Predictions of a model fitted to DFT for materials that may not exist

| Crystal | Space group | Method | Remark | Result |
|---|---|---|---|---|
| (11-20)-oriented Na3Tl2F4 surface | P3m1, No. 156 | ML-r²SCAN | - | E_surf 0.3 J/m2 |
| amorphous Sc0.8Si0.2O1.16N0.29/ML MoTe2 interface | - | ML-r²SCAN with hybrid band edges | a learned potential made the glass; this method failed a lab check | CBM of Sc0.8Si0.2O1.16N0.29 relative to MoTe2 2.0 eV |
| a-Hf0.62Si0.24Zn0.14O1.86 | - | ML-r²SCAN with HSE06's shift | a learned potential made the glass; this method failed a lab check | estimated optical band gap E_g from the Tauc plot 5.5 eV |
| (111)-oriented Ba2SrPt2 surface | P4/mbm, No. 127 | ML-r²SCAN | - | E_surf 0.5 J/m2 |